# Machine-learning estimates for known or invented materials (not simulated directly)

At the ML-r2SCAN level, orthorhombic Sr11Zn4Ga12Au18 (space group #71) shows a density of states at the Fermi energy of 0.405 per eV per atom.
According to ML-r²SCAN with HSE06 band edges, the germanium(001)/ErZn12 interface (remark: this method failed a lab check; 4f levels left out) has a Schottky barrier height for holes of 0.21 eV.
At the ML-r²SCAN and r²SCAN+rVV10 level, BaCa8Sb6 (space group R-3) shows an ionic dielectric constant ε_ion of 6.5.
According to ML-r2SCAN, orthorhombic NiRhPtAl (space group #47) has a Debye characteristic temperature of 404 K.